Q: What does ML-r²SCAN with HSE06 band edges give for Sn on Ga's site in FeGa3 (space group P42/mnm) (remark: further charges may be stable)?
A: The trap level Et − Ev (+/0) is 0.8 eV.

Task: estimate the ML-r²SCAN with HSE06 band edges result for Pd on S's site in BaCuScS3 (space group Cmcm) (remark: further charges may be stable).
Answer: trap level Et − Ev (+/0) 0.6 eV

Q: What does ML-r²SCAN with HSE06 band edges give for a Sr_{Ca} center in ordered CaSe0.2S0.8 (space group C2/m) (remark: further charges may be stable)?
A: The trap level Et − Ev (+/0) is 0.0 eV.

Q: What does ML-r²SCAN with HSE06 band edges give for a N_{Ge} center in germanium disulphide (space group P21/c) (remark: further charges may be stable)?
A: The trap level Et − Ev (+/0) is 1.4 eV.

Task: estimate the ML-r²SCAN with HSE06 band edges result for Cl on O's site in SnGeO4 (space group Cmmm) (remark: further charges may be stable).
Answer: trap level Et − Ev (+/0) 2.9 eV

Q: What does ML-r²SCAN with HSE06 band edges give for a Sb_{Si} center in Mg3 N4 Si1 Sr1 (space group I41/a) (remark: further charges may be stable)?
A: The trap level Et − Ev (+/0) is 2.9 eV.

Q: What does ML-HSE06 give for a Sn_{Ga} center in gallium monophosphide (space group F-43m) (remark: further charges may be stable)?
A: The trap level Et − Ev (+/0) is 2.2 eV.

Q: What does ML-HSE06 give for a V_{S} center in Ba2 S5 Y2 (space group C2/m) (remark: further charges may be stable)?
A: The trap level Et − Ev (+/0) is 2.7 eV.

Task: estimate the ML-r²SCAN with HSE06 band edges result for an O_{P} center in P10 Zn7 (space group Fdd2) (remark: further charges may be stable).
Answer: trap level Et − Ev (+/0) 1.6 eV

Q: What does ML-HSE06 give for a F_{O} center in Ge1 O4 Pd1 (space group C2/m) (remark: further charges may be stable)?
A: The trap level Et − Ev (+/0) is 1.9 eV.

Task: estimate the ML-DD-RSH-CAM result for U on W's site in U3VW4O20 (space group C2) (remark: further charges may be stable).
Answer: trap level Et − Ev (+/0) 0.9 eV

Task: estimate the ML-r²SCAN with HSE06 band edges result for a S_{O} center in cadmium monoxide (space group Fm-3m) (remark: further charges may be stable).
Answer: trap level Et − Ev (+/0) 0.3 eV

Q: What does ML-r²SCAN with HSE06 band edges give for S on Ag's site in Ba2Ag2US5 (space group C2/m) (remark: further charges may be stable)?
A: The trap level Et − Ev (+/0) is 0.6 eV.

Task: estimate the ML-HSE06 result for Br on O's site in Sr3CaO4 (space group I4/mmm) (remark: further charges may be stable).
Answer: trap level Et − Ev (+/0) 4.8 eV

Task: estimate the ML-r²SCAN with HSE06 band edges result for an O_{N} center in La1 Mg2 N4 Nb1 (space group Pmn21) (remark: further charges may be stable).
Answer: trap level Et − Ev (+/0) 3.1 eV

Task: estimate the ML-DD-RSH-CAM result for S on P's site in Ca3BiP (space group P4/mbm) (remark: further charges may be stable).
Answer: trap level Et − Ev (+/0) 0.9 eV